Surrogate-model predictions for materials that may not exist.

crystal; space group; case; theory; remark; result
BBaO4Y; Pmma, No. 51; -; ML-r2SCAN; -; average electron effective mass 0.69 m_e
magnesium zirconium trioxide; R3c, No. 161; I interstitial defect (I_i); an ML model of the study of a defect (r2SCAN, against HSE06's band edges); further charges may be stable; defect formation enthalpy at mid-gap EF under the growth conditions most favourable to the defect 7.58 eV
AlGe6La2(001); C2/m, No. 12; -; an ML model of the study of adsorption in HSE06 (starting from r2SCAN's structures); -; ΔE_N* (HSE06) 0.04 eV
4H-SiC/a-Ta0.5Nd0.5O1.71N0.19 interface; -; -; ML-r2SCAN with hybrid band edges; "a learned potential made the glass; this method failed a lab check; 4f levels left out"; conduction band offset (Ta0.5Nd0.5O1.71N0.19 minus 4H-SiC) 0.15 eV
Ga3Zr on a-SiO2; -; -; ML-r2SCAN; a learned potential made the glass; work of separation with slabs frozen at the interface geometry 0.25 J/m²
Al2N4NiRu; Pm-3m, No. 221; -; ML-HSE06; -; estimated electronic band gap 0.00 eV
olivine-type BeAl2O4(100)/orthorhombic Ag2BaSnS4(010) heterojunction; -; -; ML-r2SCAN+rVV10 with HSE06 band edges; -; ΔEv (BeAl2O4 relative to Ag2BaSnS4) -2.78 eV
amorphous ZnO-Ga2O3-SiO2 (molar ratio 81.1:11.1:7.8); -; -; ML-r2SCAN; a learned potential made the glass; static relative permittivity 11.5